# Values estimated by a neural network for materials that may not exist (not simulated directly)

* niobium-silicon-phosphorus glass (20 at.% Nb, 13 at.% Si and 67 at.% P): ML-r2SCAN (remark: a learned potential made the glass) density 4.34 g/cm³